Machine-learning estimates, not calculations

compound  method  remark  ideal work of separation [J/m^2]
Ca(111) on Mo2C(110) (ζ-Fe2N structure)  surrogate r2SCAN+rVV10  this method has passed no lab check, and failed one on pairs that react  2.48
YbSi2(11-20) (P6/mmm)/BaNb4O6(001) (P4/mmm) stack  surrogate r2SCAN+rVV10  -  1.43